compound & symmetry & functional & conduction-band effective mass [m_e] \\
\hline
Li5MnCl8 & Cmmm & ML-r2SCAN+U+rVV10 & 5.9 \\
FrPrF4 & P2/c, no. 13 & ML-DFT-r2SCAN & 0.51 \\
BaLaAgTe2Se & Cmcm, no. 63 & ML-r2SCAN+rVV10 & 0.59 \\
Na4Sc3Ge4B21 & Cmcm, no. 63 & ML-DFT-r2SCAN & 0.49 \\
La3LuBeS7 & P63, no. 173 & ML-DFT-r2SCAN & 1.13 \\
Al8Bi2Sb3As3 & I4/mmm & ML-r2SCAN+rVV10 & 0.31 \\
Ti7VSi8O28 & C2, no. 5 & ML-r2SCAN+U & 21.7 \\
TlBrF2 & P63/mmc, no. 194 & ML-DFT-r2SCAN & 0.39 \\
MgCdSe2 & Pmn21, no. 31 & ML-r2SCAN+rVV10 & 0.179 \\
LiCa2ICl4 & P-1, no. 2 & ML-r2SCAN+rVV10 & 0.88 \\
KZn2Po2 & P21/c, no. 14 & ML-DFT-r2SCAN & 0.150 \\
C17H15ClO4 & P-1, no. 2 & ML-r2SCAN+rVV10 & 9.1 \\
LiScOTe & P4/nmm, no. 129 & ML-DFT-r2SCAN & 1.54 \\
Sr2CeNpP4 & P2/m & ML-r2SCAN+rVV10 & 13.2 \\
Mg7Al22O40 & P-4, no. 81 & ML-DFT-r2SCAN & 0.46 \\
Ba3SrTeSe3 & I4cm, no. 108 & ML-r2SCAN+rVV10 & 0.42 \\